Estimates, from a fitted model

# ML-estimated shear modulus G [GPa]; ML-estimated highest zone-centre phonon frequency [cm^-1]
Ta0.824Nb0.206Se2 (P-6m2) 27 292
TiBMo 160 627
Au3Rb4Br13 5.3 249
Kr0.75Re0.25 7.3 188
Mn3Al2Te3O12 43 828
Cd2Ge 26 144
Al3NdGe3 (P6_3/mmc) 39 358
Ni2.9792Pt0.0608Al0.88Ta0.08 80 338